{"compound": "BaSn2Te2S6", "space_group": "P-1", "method": "ML-r²SCAN+rVV10 shifted to the HSE06 gap", "α at 589 nm (direct transitions only) [per μm]": 14.3}
{"compound": "TlNiCaF₅", "space_group": "Imma, no. 74", "method": "ML-r²SCAN+U shifted to the HSE06 gap", "α at 589 nm (direct transitions only) [per μm]": 0.0}
{"compound": "CsRbNbTlS₄", "space_group": "Cc, no. 9", "method": "ML-r²SCAN+rVV10 shifted to the HSE06 gap", "α at 589 nm (direct transitions only) [per μm]": 0.0}
{"compound": "Ni₂Ti₄O₉", "space_group": "Cc, no. 9", "method": "ML-r²SCAN+U shifted to the HSE06 gap", "α at 589 nm (direct transitions only) [per μm]": 12.7}
{"compound": "MnCrCuGeO₅", "space_group": "P422, no. 89", "method": "ML-r²SCAN+U shifted to the HSE06 gap", "α at 589 nm (direct transitions only) [per μm]": 0.1}
{"compound": "Ba₂Ga₂SiO₇", "space_group": "P2₁, no. 4", "method": "ML-r²SCAN shifted to the HSE06 gap", "α at 589 nm (direct transitions only) [per μm]": 0.0}
{"compound": "Fr6Cs4Sn2Pb3F20", "space_group": "Pc", "method": "ML-r²SCAN shifted to the HSE06 gap with spin–orbit coupling", "α at 589 nm (direct transitions only) [per μm]": 0.0}
{"compound": "LaV₃O₆", "space_group": "P6₃, no. 173", "method": "ML-r²SCAN+U shifted to the HSE06 gap", "α at 589 nm (direct transitions only) [per μm]": 0.5}
{"compound": "Ge₆H₆ClP", "space_group": "P2₁/c, no. 14", "method": "ML-r²SCAN+rVV10 shifted to the HSE06 gap", "α at 589 nm (direct transitions only) [per μm]": 0.0}
{"compound": "Ga₂Sn₃N₆", "space_group": "R-3m, no. 166", "method": "ML-r²SCAN+rVV10 shifted to the HSE06 gap", "α at 589 nm (direct transitions only) [per μm]": 0.7}
{"compound": "Gd₂NiO₄", "space_group": "P4₂/ncm, no. 138", "method": "ML-r²SCAN+U shifted to the HSE06 gap", "α at 589 nm (direct transitions only) [per μm]": 0.0}
{"compound": "Cs₆Ac₃Cd₆As₂F₃₃", "space_group": "P2/c, no. 13", "method": "ML-r²SCAN shifted to the HSE06 gap", "α at 589 nm (direct transitions only) [per μm]": 0.0}
{"compound": "K2Ce(PaS3)6", "space_group": "P21/c", "method": "ML-r²SCAN shifted to the HSE06 gap", "α at 589 nm (direct transitions only) [per μm]": 11.2}
{"compound": "Cs2InHBr6", "space_group": "Cm", "method": "ML-r²SCAN+rVV10 shifted to the HSE06 gap", "α at 589 nm (direct transitions only) [per μm]": 0.0}
{"compound": "Ca₉Ta₂(N₃)N₉", "space_group": "P-1, no. 2", "method": "ML-r²SCAN shifted to the HSE06 gap", "α at 589 nm (direct transitions only) [per μm]": 0.0}
{"compound": "Sm₃Fe₅O₁₂", "space_group": "Ia-3d, no. 230", "method": "ML-r²SCAN+U shifted to the HSE06 gap", "α at 589 nm (direct transitions only) [per μm]": 0.0}
{"compound": "CsLaI4", "space_group": "C2/c", "method": "ML-r²SCAN+rVV10 shifted to the HSE06 gap", "α at 589 nm (direct transitions only) [per μm]": 0.0}
{"compound": "CsPaTe2H", "space_group": "P21/m", "method": "ML-r²SCAN+rVV10 shifted to the HSE06 gap", "α at 589 nm (direct transitions only) [per μm]": 0.1}
{"compound": "K₆ZnS₄", "space_group": "P6₃mc, no. 186", "method": "ML-r²SCAN shifted to the HSE06 gap", "α at 589 nm (direct transitions only) [per μm]": 0.0}
{"compound": "Ca₂MnN₃", "space_group": "C2/c, no. 15", "method": "ML-r²SCAN shifted to the HSE06 gap", "α at 589 nm (direct transitions only) [per μm]": 10.0}
{"compound": "BaGe₂F₆", "space_group": "C2/c, no. 15", "method": "ML-r²SCAN+U+rVV10 shifted to the HSE06 gap", "α at 589 nm (direct transitions only) [per μm]": 0.0}
{"compound": "Rb3Ni2PaO6", "space_group": "C2/m", "method": "ML-r²SCAN+U shifted to the HSE06 gap", "α at 589 nm (direct transitions only) [per μm]": 0.0}
{"compound": "Cs₂Fe₂Ir₂O₃F₈", "space_group": "Pba2, no. 32", "method": "ML-r²SCAN shifted to the HSE06 gap", "α at 589 nm (direct transitions only) [per μm]": 0.1}
{"compound": "CaAlP₂", "space_group": "C2/c, no. 15", "method": "ML-r²SCAN+rVV10 shifted to the HSE06 gap", "α at 589 nm (direct transitions only) [per μm]": 1.4}
{"compound": "RuGa₂AlO₆", "space_group": "C2/c, no. 15", "method": "ML-r²SCAN+U shifted to the HSE06 gap", "α at 589 nm (direct transitions only) [per μm]": 0.1}
{"compound": "Th2MgPbCl12", "space_group": "P21", "method": "ML-r²SCAN shifted to the HSE06 gap with spin–orbit coupling", "α at 589 nm (direct transitions only) [per μm]": 0.0}
{"compound": "C12H9Cl2AgN3S", "space_group": "Cc", "method": "ML-r²SCAN+rVV10 shifted to the HSE06 gap", "α at 589 nm (direct transitions only) [per μm]": 0.0}
{"compound": "RhTl₂BiCl₆", "space_group": "C2/m, no. 12", "method": "ML-r²SCAN+U+rVV10 shifted to the HSE06 gap", "α at 589 nm (direct transitions only) [per μm]": 0.0}
{"compound": "K₃NaO₄", "space_group": "P2/c, no. 13", "method": "ML-r²SCAN+rVV10 shifted to the HSE06 gap", "α at 589 nm (direct transitions only) [per μm]": 0.0}
{"compound": "Hg₂Np₂O₇", "space_group": "C2/c, no. 15", "method": "ML-r²SCAN shifted to the HSE06 gap", "α at 589 nm (direct transitions only) [per μm]": 0.0}
{"compound": "ZnInAlTe₄", "space_group": "Imm2, no. 44", "method": "ML-r²SCAN shifted to the HSE06 gap", "α at 589 nm (direct transitions only) [per μm]": 1.8}
{"compound": "In6MoO12", "space_group": "R3", "method": "ML-r²SCAN shifted to the HSE06 gap", "α at 589 nm (direct transitions only) [per μm]": 0.0}